Machine-learning estimates, not calculations

surrogate HSE06 run on monoclinic hafnium dioxide [P2₁/c], Ag_Hf-Sr_Hf (remark: shallow levels aren't counted) finished: trap depth Ec − Et (−4/−5) = 2.99 eV
ML-predicted HSE06 run on corundum (aluminium oxide), Cl at the O position next to vanadium at an interstitial site (remark: shallow levels aren't counted) finished: trap depth Ec − Et (+2/+1) = 2.45 eV
estimated HSE06 run on ZrSiO4 [I41/amd], S on O's site next to interstitial H (remark: shallow levels aren't counted) finished: trap depth Ec − Et (+1/−1) = 1.71 eV
ML-estimated HSE06 run on monoclinic zirconium oxide, Be_Zr-P_O (remark: shallow levels aren't counted) finished: trap depth Ec − Et (+7/+5) = 4.59 eV
ML-estimated HSE06 run on carbon (C) [Fd-3m], As_C-Ca_C (remark: shallow levels aren't counted) finished: trap depth Ec − Et (+1/0) = 2.96 eV
ML-predicted HSE06 run on bixbyite indium sesquioxide [Ia-3], Be_In-Ga_In (remark: shallow levels aren't counted) finished: trap depth Ec − Et (0/−1) = 1.33 eV
surrogate HSE06 run on wurtzite gallium(III) nitride, Br_N-Beᵢ (remark: shallow levels aren't counted) finished: trap depth Ec − Et (+2/0) = 0.13 eV
ML-estimated HSE06 run on diamond-cubic Ge [Fd-3m], Cl on Ge's site next to P on Ge's site (remark: shallow levels aren't counted) finished: trap depth Ec − Et (+1/0) = 0.29 eV
ML-predicted HSE06 run on 4H-SiC [P63mc], Ag on Si's site next to Ag on Si's site (remark: shallow levels aren't counted) finished: trap depth Ec − Et (−1/−2) = 1.82 eV
surrogate HSE06 run on diamond cubic silicon [Fd-3m], Pd substitutional next to vanadium at an interstitial site (remark: shallow levels aren't counted) finished: trap depth Ec − Et (+1/0) = 0.5 eV
ML-estimated HSE06 run on low quartz (silicon dioxide), C_Si-Cd_Si (remark: shallow levels aren't counted) finished: trap depth Ec − Et (−1/−2) = 4.59 eV
ML-predicted HSE06 run on calcium fluoride (CaF₂) [Fm-3m], Hf_Ca-Ta_Ca (remark: shallow levels aren't counted) finished: trap depth Ec − Et (+4/+3) = 5.12 eV